Learned estimates of DFT results for possibly hypothetical materials:

CoTiAs2O6 in C2/c / ML-r²SCAN+U and HSE06 / IR intensity of the most intense mode 1790 km/mol
monoclinic Zr$_{10}$ScGa$_{16}$Fe$_{5}$ in No. 8 / ML-r2SCAN meta-GGA / energy of cohesion 4.58 eV per atom